# Machine-learning estimates for possibly hypothetical materials (not simulated directly)

Calculations on ScRh3 on ZnSe(110) with ML-r²SCAN with HSE06 band edges (remark: this method failed a lab check) yield an electron barrier height of 0.59 eV.
Calculations on Cd₂SeTe(001) contacted by MoIr₃ with ML-r²SCAN with HSE06 band edges (remark: this method failed a lab check) yield an electron barrier height of 0.19 eV.
With ML-r²SCAN with HSE06 band edges, we obtain for RuZn3 on AlN(000-1) (remark: this method failed a lab check) an electron barrier height of 3.23 eV.
With ML-r²SCAN with HSE06 band edges, we obtain for ZnO(0001̄) contacted by Nb₃Ge (remark: this method failed a lab check) an electron barrier height of 0.18 eV.